Ba₂CoHO₃ (#129), missing H atom
functional: ML-DD-RSH-CAM
remark: further charges may be stable
ε(+/0) − Ev: 2.23 eV

cubic Y₂O₃(110) with a hexagonal Mg(0001) overlayer
functional: ML-r2SCAN+rVV10
remark: this method failed a lab check
work of separation W_sep: 0.87 J/m2

amorphous Hf55La17Nb16Zr12 oxide
functional: ML-DFT (r2SCAN)
remark: a learned potential made the glass
static relative permittivity: 21.5

intermetallic Ta₂CrRh (110) surface (#123)
functional: ML-DFT (r2SCAN)
chlorine adsorption energy calculated with the r²SCAN functional: -2.44 eV

AcYO₃ (actinium yttrium oxide) (#62)
functional: ML-DFT (r2SCAN)
ε∞: 4.18

Al₄Ag₃Ge₂PbC (#139)
functional: ML-r2SCAN, quasi-harmonic to first order
average linear CTE at room temperature (r2SCAN): 14.9 10⁻⁶/K

Ti2Ga on CdS(10-10)
functional: ML-DFT (r2SCAN)
γ_int: -0.30 J/m2

In₂TeO₆ (#150), Al atom occupying an In lattice site
functional: ML-r2SCAN with HSE06 band edges
remark: further charges may be stable
ε(+/0) − Ev: 0.85 eV

Mg₂ZnP₂ (magnesium zinc phosphide) (#73), missing Zn atom, growth conditions most conducive to defect formation
functional: ML-r2SCAN with HSE06 band edges
remark: further charges may be stable
formation energy with the Fermi level at midgap: 1.28 eV

HoNi₃Si₂ (holmium nickel silicide) (#12), (100) surface plane
functional: ML-RPBE
DFT-RPBE adsorption energy E_ads of H: -0.63 eV

orthorhombic Si₂N₂O(100) with a trigonal MgI₂(0001) overlayer
functional: ML-r2SCAN+rVV10
remark: this method failed a lab check
work of separation W_sep: 0.30 J/m2

Y₂Cu₃Si₂Pt₃ (#189)
functional: ML-DFT (r2SCAN)
electrical resistivity at 300 K: 30.6 μΩ cm